Machine-learning estimates, not calculations

With ML-estimated r2SCAN+rVV10, we obtain for Ti (10-10) [P6₃/mmc] on MoTe₂ (0001) [P6₃/mmc] (remark: this method failed a lab check: work of separation) a work of separation of 1.6 J/m². With ML-estimated r2SCAN+rVV10, we obtain for ScS (100) [Fm-3m] on Pt₂B (10-10) [P6₃/mmc] a work of separation of 2.3 J/m².